These calculated values have been blurred a little, so none is exact

| Compound | Symmetry | System | Method | Remark | Result |
|---|---|---|---|---|---|
| α-Al2O3 | - | Zn on Al's site next to a vacancy of Al | approximate HSE06 | Zn_Al–v_Al(0) can rearrange into a lower defect; Zn_Al–v_Al can rearrange into a lower defect | transition level above valence band (0/-1) 1.1 eV |
| monoclinic HfO2 | P21/c | N_O-Sc_Hf complex | approximate HSE06 | N_O–Sc_Hf(+4) has rearranged away from the named sites; the host may rearrange around N_O(+6); N_O(+6) may not be converged; the host may rearrange around Sc_Hf(+1) | binding energy for E_F pinned at the host's own trapped hole's level 1.47 eV |